Machine-learning estimates for materials that may not exist:

ML-r²SCAN run on intermetallic ScTi5Rh6 (space group Cmmm, #65) finished: bulk modulus = 192 GPa
ML-r²SCAN+rVV10 run on Bi (0001) on HfSi2 (101) (remark: this method failed a lab check) finished: separation work = 0.80 J/m2
ML-r²SCAN with hybrid band edges run on a-Sc0.7Zr0.3O1.2N0.3/InP interface (remark: a learned potential made the glass; this method failed a lab check) finished: conduction band offset (CBO, Sc0.7Zr0.3O1.2N0.3 relative to InP) = 2.05 eV
ML-r²SCAN run on Ta2Ti3Al5Fe5Ru5 (space group Pmm2, #25) finished: bulk modulus = 219 GPa
ML-HSE06 run on PdSeO3 (space group P21/m), O vacancy (remark: further charges may be stable) finished: acceptor ionization energy (−1/0) = 2.39 eV
ML-r²SCAN+rVV10 run on RbH2SI (space group Pmma, #51) finished: CBM effective mass = 0.40 m_e
ML-r²SCAN, quasi-harmonic to first order run on MgTe6O12 (space group R3, #146) finished: direction-averaged linear expansion coefficient α_L(300 K) computed with the r2SCAN functional = 12.7 10⁻⁶/K
ML-r²SCAN run on potassium lithium beryllium oxide (KLiBe3O4) (space group P-1, #2) finished: high-frequency dielectric constant ε_∞ (r2SCAN) = 2.70
ML-r²SCAN+rVV10 run on scandium molybdenum technetium oxide (ScMoTcO8) (space group Cmce, #64) finished: CBM effective mass = 1.72 m_e
ML-r²SCAN+rVV10 run on orthorhombic KO (111)/hexagonal MoTe2 (0001) (remark: this method failed a lab check) finished: ideal work of separation (W_sep) = 0.27 J/m2
ML-r²SCAN+rVV10 run on BaBiPPtRh (space group P21/m, #11) finished: bulk modulus = 97 GPa
ML-HSE06 run on Li2BiSbO6 (space group P1), (01-1) surface, from the bulk band edges finished: ionization potential = 8.41 eV